Surrogate-model predictions

Q: What does ML-predicted r2SCAN+rVV10 give for Zn₂SnO₄(010) (Imma) [spinel (110)] covered by GaSb(110) (F4̄3m)?
A: The work of separation (WoS) is 1.46 J m⁻².

Task: estimate the ML-predicted r2SCAN+rVV10 result for Co₂FeAl(111) (Fm3̄m) covered by ScTe(101̄3) (P6₃/mmc).
Answer: work of separation (WoS) 3.31 J m⁻²

Task: estimate the ML-predicted r2SCAN+rVV10 result for NdB₃O₆(101̄) (C2/c) covered by Cs₂Se₃(010) (Cmc2₁).
Answer: work of separation (WoS) 0.55 J m⁻²

Task: estimate the ML-predicted r2SCAN+rVV10 result for Bi₂O₂Te(103) (I4/mmm) covered by YSi(010) (Cmcm) (remark: this method failed a lab check: work of separation).
Answer: work of separation (WoS) 1.74 J m⁻²

Q: What does ML-predicted r2SCAN+rVV10 give for Pr₂O₂Te(103) (I4/mmm) covered by MnPt(110) (P4/mmm) (remark: this method failed a lab check: work of separation)?
A: The work of separation (WoS) is 1.55 J m⁻².

Q: What does ML-predicted r2SCAN+rVV10 give for BAs(110) (F4̄3m) covered by CuInO₂(011̄2) (R3̄m)?
A: The work of separation (WoS) is 1.31 J m⁻².

Task: estimate the ML-predicted r2SCAN+rVV10 result for Ce(111) on NiSi(210) (MnP structure) (remark: this method has passed no lab check, and failed one on pairs that react).
Answer: interfacial cleavage energy 3.33 J m⁻²

Q: What does ML-predicted r2SCAN+rVV10 give for Fm-3m DyH2(110) on P21/c ZrO2(111) (remark: this method failed a lab check: work of separation)?
A: The work of separation (WoS) is 1.35 J m⁻².

Task: estimate the ML-predicted r2SCAN+rVV10 result for TiB₂(101̄1) (P6/mmm) covered by NbIr(110) (P4/mmm).
Answer: work of separation (WoS) 5.03 J m⁻²

Task: estimate the ML-predicted r2SCAN+rVV10 result for Fm-3m Ir(110) on Pnma Sb2S3(101) (remark: this method failed a lab check: work of separation).
Answer: work of separation (WoS) 2.81 J m⁻²

Task: estimate the ML-predicted r2SCAN+rVV10 result for Ba₂ZnSb₂(010) (Ibam) covered by V₃Ge(110) (Pm3̄n) (remark: this method failed a lab check: work of separation).
Answer: work of separation (WoS) 1.7 J m⁻²

Task: estimate the ML-predicted r2SCAN+rVV10 result for YZn(111) (Pm3̄m) covered by Ru(101̄0) (P6₃/mmc).
Answer: work of separation (WoS) 3.82 J m⁻²

Task: estimate the ML-predicted r2SCAN+rVV10 result for P6/mmm ScB2(11-20) on I4/mmm Pt2Si(112).
Answer: work of separation (WoS) 3.83 J m⁻²

Task: estimate the ML-predicted r2SCAN+rVV10 result for ZnS(101̄0) (P6₃mc) [4H polytype] covered by Ru₂Si(100) (Pnma) (remark: this method failed a lab check: work of separation).
Answer: work of separation (WoS) 1.98 J m⁻²

Task: estimate the ML-predicted r2SCAN+rVV10 result for Pm-3m YMg(100) on P4mm BaTiO3(110) (remark: this method failed a lab check: work of separation).
Answer: work of separation (WoS) 2.28 J m⁻²

Q: What does ML-predicted r2SCAN+rVV10 give for P-6m2 WC(10-10) on C2/m As2Te3(100) (remark: this method failed a lab check: work of separation)?
A: The work of separation (WoS) is 0.66 J m⁻².

Task: estimate the ML-predicted r2SCAN+rVV10 result for YCu₅(101̄0) (P6/mmm) covered by HfSi(210) (Pnma).
Answer: work of separation (WoS) 2.69 J m⁻²

Q: What does ML-predicted r2SCAN+rVV10 give for Ag₃Sn(001) (Pmmn) covered by V₃Ge(100) (Pm3̄n)?
A: The work of separation (WoS) is 2.49 J m⁻².

Q: What does ML-predicted r2SCAN+rVV10 give for Ga₂O₃(0001) (R3̄c) covered by Sm(0001) (P6₃/mmc) (remark: this method failed a lab check: work of separation)?
A: The work of separation (WoS) is 2.77 J m⁻².

Q: What does ML-predicted r2SCAN+rVV10 give for Co₂MnGa(110) (Fm3̄m) covered by NdSe(100) (Fm3̄m)?
A: The work of separation (WoS) is 2.1 J m⁻².

Task: estimate the ML-predicted r2SCAN+rVV10 result for InGaSb₂(100) (P4̄m2) [zincblende (110)] covered by TbHg(110) (Pm3̄m) (remark: this method failed a lab check: work of separation).
Answer: work of separation (WoS) 1.6 J m⁻²

Q: What does ML-predicted r2SCAN+rVV10 give for Sr₃P₄(100) (Fdd2) covered by Ni₃Sn₄(001) (C2/m) (remark: this method failed a lab check: work of separation)?
A: The work of separation (WoS) is 1.29 J m⁻².

Q: What does ML-predicted r2SCAN+rVV10 give for BiGaO₃(001) (Pcca) covered by Tm₂O₂S(011̄1) (P3̄m1)?
A: The work of separation (WoS) is 1.02 J m⁻².

Task: estimate the ML-predicted r2SCAN+rVV10 result for Sr₃SiO(100) (Pnma) covered by TaAs(001) (I4₁md) (remark: this method failed a lab check: work of separation).
Answer: work of separation (WoS) 1.52 J m⁻²

Q: What does ML-predicted r2SCAN+rVV10 give for SrS(100) (Fm3̄m) covered by Ca₂AsI(101̄4) (R3̄m)?
A: The work of separation (WoS) is 0.98 J m⁻².

Task: estimate the ML-predicted r2SCAN+rVV10 result for MnO₂(100) (P4₂/mnm) covered by TiC(100) (Fm3̄m) (remark: this method failed a lab check: work of separation).
Answer: work of separation (WoS) 1.98 J m⁻²

Q: What does ML-predicted r2SCAN+rVV10 give for Ni₃Se₂(101̄1) (R32) covered by TaGe₂(0001) (P6₂22)?
A: The work of separation (WoS) is 2.12 J m⁻².

Q: What does ML-predicted r2SCAN+rVV10 give for Fd-3m HfMo2(111) on P-3m1 CaO2H2(0001) (remark: this method failed a lab check: work of separation)?
A: The work of separation (WoS) is 1.4 J m⁻².

Q: What does ML-predicted r2SCAN+rVV10 give for Rb₂Se(110) (Fm3̄m) covered by LaNi₂(110) (Fd3̄m) (remark: this method failed a lab check: work of separation)?
A: The work of separation (WoS) is 0.63 J m⁻².

Q: What does ML-predicted r2SCAN+rVV10 give for R3m NiS(11-20) on P6/mmm YSi2(10-11)?
A: The work of separation (WoS) is 1.96 J m⁻².

Task: estimate the ML-predicted r2SCAN+rVV10 result for Hf₅Si₃(0001) (P6₃/mcm) covered by MgPd(111) (Pm3̄m).
Answer: work of separation (WoS) 4.14 J m⁻²

Task: estimate the ML-predicted r2SCAN+rVV10 result for CaCO₃(0001) (R3̄c) covered by Au(111) (Fm3̄m) (remark: this method failed a lab check: work of separation).
Answer: work of separation (WoS) 0.54 J m⁻²